Estimates, from a fitted model

# ML-estimated static relative permittivity; ML-estimated Debye θ [K]; ML-estimated formation enthalpy [eV/atom]; ML-estimated Young's modulus [GPa]
Ba2W3H2P2O17 | 12.1, 316, -2.44, 82
GdTiNbO6 [Pbcn, #60] | 28.7, 477, -3.35, 178
Cr3Cs2O16P2Pb | 9.1, 244, -2.00, 37.0
Hf3GeO8 [Pbcn] | 18.8, 483, -3.38, 248
SmTiNbO6 | 33.5, 475, -3.35, 176
Ce2Na8Mo3O16 | 9.6, 372, -2.45, 79
Cu2S3O8 | 5.7, 285, -1.17, 37.3
Ca2Pb2EuCu3O8 | 26.3, 331, -1.90, 129
K2Nb4O11 | 33.6, 410, -2.79, 128
NdCoO2.388S0.597 | 18.3, 369, -2.45, 142
NdScTe2O | 23.2, 230, -2.32, 71
Ca0.79Sr0.21MnO3 | 36.3, 618, -2.58, 248
Mg0.1Sr0.9MnO3 | 46.6, 514, -2.56, 192
Gd2MgZrO6 | 22.1, 478, -3.68, 212
SrAgBO3 | 11.3, 311, -2.31, 73
Rb3Ho2FeSi3O12 | 9.1, 405, -2.99, 102
PTiScO6 [P42/mnm, #136] | 25.2, 703, -3.18, 225
Sr2Ge2Te2N2O7 | 10.5, 296, -1.68, 69
RbVWO6 | 15.8, 309, -2.33, 83
Nd3TiNbO9 | 31.2, 444, -3.54, 191
Sm2NiO4 | 24.3, 389, -3.02, 184
Sr2LaNbS6 [C2/m, #12] | 29.8, 277, -1.94, 72
Ca4TbFe3O10 [Cm, #8] | 19.4, 476, -2.76, 150
Rb1.54Cu0.36Ti7.64O16 | 32.9, 519, -3.15, 163